Cs3Rb3NaSrCe4O16 (P-1, No. 2); ML-r²SCAN; hole effective mass m_h*: 6.8 m_0